A Cr-on-Bi substitution (Cr_Bi) in BiSbBr6 (#194) was studied in ML-r2SCAN+rVV10 with HSE06 band edges (remark: further charges may be stable), where its (0/−) thermodynamic transition level above the valence band edge equals 1.70 eV.